Output of a DFT surrogate for real and hypothetical materials:

Calculations on KPdClO6 in No. 149 with ML-r²SCAN yield an electronic dipole polarizability of 15.1 Å³ per formula unit. Calculations on Ni4AlGe in No. 26 with ML-r²SCAN yield a net magnetic moment μ of 0.000 μ_B/atom. With ML-r²SCAN, we obtain for gugiaite (Ca2BeSi2O7) (at 300 K) a phonon frequency below which 90% of the heat is carried of 366 cm⁻¹. Calculations on BaCaAg2Sb2 in P-3m1 with ML-r2SCAN+rVV10 shifted to the HSE06 gap yield a n(0) of 3.64.